Machine-learning estimates, not calculations

crystal	theory	remark	work of separation [J/m²]
Er2O2Se(01-11)/Ta3N5(001) stack	ML-predicted r2SCAN+rVV10	-	1.3
Nb2GaC(0001)/InAs(111)A stack	ML-predicted r2SCAN+rVV10	this method failed a lab check: work of separation	3.2
Ag(110)/monoclinic MoO2(10-1) stack	ML-predicted r2SCAN+rVV10	-	0.9
Co2FeSi(110)/AlInP2(112) [zincblende (110)] stack	ML-predicted r2SCAN+rVV10	this method failed a lab check: work of separation	2.3
Fm-3m Ir(100) on Pa-3 PtP2(100)	ML-predicted r2SCAN+rVV10	this method failed a lab check: work of separation	3.9
film of Pb(001) on B-terminated aluminium diboride-structured AlB2(0001)	ML-predicted r2SCAN+rVV10	this method has passed no lab check, and failed one on pairs that react	1.3
Al(110)/BaTiF6(11-20) stack	ML-predicted r2SCAN+rVV10	this method failed a lab check: work of separation	0.5
Si2CN4(100)/CdO(100) stack	ML-predicted r2SCAN+rVV10	-	1.9
CoSi2(110)/AuZn(111) stack	ML-predicted r2SCAN+rVV10	-	2.3
I4/mcm Hf2Si(101) on I-42m Ag2BaGeS4(100)	ML-predicted r2SCAN+rVV10	this method failed a lab check: work of separation	2.4
Ti2O(10-10)/RbLuO2(0001) stack	ML-predicted r2SCAN+rVV10	this method failed a lab check: work of separation	0.5
Ta3B2(100)/BaTiF6(11-20) stack	ML-predicted r2SCAN+rVV10	this method failed a lab check: work of separation	1.1
PtF4(100)/rhombohedral MoS2(0001) stack	ML-predicted r2SCAN+rVV10	-	0.5
film of Cu3Au(111) on HfO2(110) (polar orthorhombic hafnia type)	ML-predicted r2SCAN+rVV10	this method failed a lab check: a work of adhesion's change between two substrates	1.3
Fe(111)/Tl2PtCl6(111) stack	ML-predicted r2SCAN+rVV10	this method failed a lab check: work of separation	1.7
LaVO4(001)/SiO2(100) [I-42d] stack	ML-predicted r2SCAN+rVV10	-	1.9
ScGe(010)/CoGa3(100) stack	ML-predicted r2SCAN+rVV10	-	2
MoB(001)/Pt6Si5(001) stack	ML-predicted r2SCAN+rVV10	-	3.6
Nb2AlC(0001)/ScB2(10-11) stack	ML-predicted r2SCAN+rVV10	-	4.1
HoMg(110)/Fe4N(110) stack	ML-predicted r2SCAN+rVV10	-	3.6
TiAlN2(001) [rock salt (100)]/Si(100) stack	ML-predicted r2SCAN+rVV10	this method failed a lab check: work of separation	2.1
R-3m Sb(0001) on Pnma Ir2Si(010)	ML-predicted r2SCAN+rVV10	-	1.6
Cr5B3(001)/NbAs(001) stack	ML-predicted r2SCAN+rVV10	-	5.2
Pnma SrCaSn(100) on P-3m1 La2O2S(0001)	ML-predicted r2SCAN+rVV10	-	0.7